CsAg₂TlAt₄ (P2/m)
functional: ML-r²SCAN+rVV10
m_h*: 0.63 m0

half-Heusler ZrRhSb
functional: ML-r²SCAN
m_h*: 0.64 m0